Estimates, from a fitted model

# ML-estimated high-frequency dielectric constant; ML-estimated Debye temperature [kelvin]; ML-estimated bulk modulus B [GPa]; ML-estimated enthalpy of formation from the elements [eV/atom]
Cr<sub>3</sub>Dy<sub>2</sub>O<sub>12</sub>: 3.90 333 57 -2.42
BaS<sub>3</sub>Tb: 5.7 256 59 -2.25
AsCsF<sub>15</sub>Yb<sub>3</sub>: 2.02 255 33.9 -3.57
Te<sub>3</sub>Tm<sub>2</sub>: 9.3 190 40.6 -1.51
Ge<sub>3</sub>O<sub>12</sub>Tl<sub>4</sub>: 4.16 276 90 -1.28
Sn<sub>0.931</sub>Pb<sub>0.019</sub>Se: 17.5 190 33.2 -0.45
Al<sub>2</sub>Ge<sub>3</sub>K<sub>3</sub>O<sub>33</sub>P<sub>9</sub>: 2.50 489 47.7 -2.53
AuBiBr<sub>6</sub>Cl<sub>3</sub>Er: 4.21 113 14.5 -1.12
AlCsLi<sub>5</sub>O<sub>6</sub>Tl: 3.25 402 69 -2.08
N<sub>6</sub>SrW<sub>2</sub>Zr: 7.2 351 102 -0.90
Bi<sub>4</sub>Ge<sub>2</sub>S<sub>3</sub>Se<sub>7</sub>: 15.1 193 41.9 -0.35
Rb13Eu3I19: 2.93 114 12.9 -1.75
monoclinic BeGa<sub>2</sub>S<sub>4</sub> (C2/c, #15): 5.4 377 61 -1.02
Fe<sub>12</sub>Mg<sub>2</sub>O<sub>22</sub>Sr<sub>2</sub>: 4.83 502 151 -2.04
H<sub>10</sub>O<sub>19</sub>S<sub>4</sub>Sc<sub>2</sub>Sm<sub>2</sub>: 2.87 382 46.6 -1.99
Co<sub>2</sub>HO<sub>5</sub>Sb: 3.81 431 118 -1.43